A fitted model's guesses for possibly hypothetical materials

At the ML-r2SCAN level, skutterudite Os4LaSb12 shows a permittivity at 633 nm (ε2) of 16.6. According to ML-r2SCAN, La5Rb4Ge (P4/m) has a states at Fermi level of 0.81 per eV per atom. According to ML-r2SCAN+rVV10, Ba4As2SiS11 (Cmc21, No. 36) has a distance to the next valence band of 0.007 eV. According to ML-r2SCAN, ZnAl4Ru5 (P4/mmm, No. 123) has a reflectance (450 nm) of 34.8 %. At the ML-HSE06 level, Ga3AsS3 (R3m, No. 160) shows an electronic polarisability of 23.6 Å³ per formula unit. At the ML-r2SCAN+rVV10 with HSE06 band edges level, Fe on Mo's site in WMoSe4 (Cmm2) (in the growth that favours it most) (remark: further charges may be stable) shows a formation energy with Fermi level at valence band top (charge +1) of 1.37 eV. At the ML-r2SCAN level, Pt3Mg3K2O10 (C2/c, No. 15) (300 K) shows an isochoric heat capacity of 2.46 MJ/(m³ K). At the ML-r2SCAN level, PdCu2BrS4 (I-42m, No. 121) shows a lowest plasmon of 11.9 eV. According to ML-r2SCAN, Zn6Sm2Ge3 (P-62m, No. 189) has a plasmonic quality −ε1/ε2 at 633 nm of 0.00. At the ML-r2SCAN level, Mg6In2AgSn8Rh4 (Amm2) shows an absorption of a small sphere in water (700 to 1350 nm) of 4.36 μm²/μm³. At the ML-r2SCAN+U+rVV10 shifted to the HSE06 gap level, LuSbBr8 (Pbcm) shows an onset of direct absorption at 1 per μm of 2.06 eV. At the ML-r2SCAN level, Sr2YPd2 (P4/mbm) shows a reflectance (633 nm) of 51.7 %.